Estimates, from a fitted model

ML-estimated formation enthalpy [eV/atom]:
MgRuF6: -2.66
Br2O5: 0.03
ZrMg2: -0.08
Ir0.6Co0.4O2 (space group P4_2/mnm): -0.97
Rb7Se (space group P-6m2): -0.40
RbTeI2AuBr4: -0.63
Co0.9Ag0.001I1.099: -0.23
Fe1.01S0.3Se0.7: -0.42
GaAl2: -0.04
PdNi2CoNb8: -0.16
Al0.5In0.5FeO3 (space group R-3c): -2.17
Si3Pb: 0.16
TlScK2Te2Se: -1.21
SiZn2: -0.06
GaH3: 0.17
AlF (space group I4_1/amd): -2.55